At the ML model of the study of adsorption in HSE06+D4 (starting from r²SCAN's structures) level, the (110) surface of Ta3Zn in P4/nmm shows a HSE06+D4 adsorption energy of hydrogen of -1.26 eV.

At the ML-PBEsol level, Ti2Fe2Pt9 in P-43m, #215 shows a heat of formation of -0.55 eV/atom.

According to ML-r2SCAN, a-Al2O3 with a Pt3Sr metal gate, with 4.5 interfacial O atoms per nm² (remark: a learned potential made the glass; this method failed a lab check) has an EWF of 4.62 eV.

At the ML-HSE06 level, Ca24ErIr7O48 in P-1, #2 (remark: 4f levels left out) shows an estimated bandgap of 0.51 eV.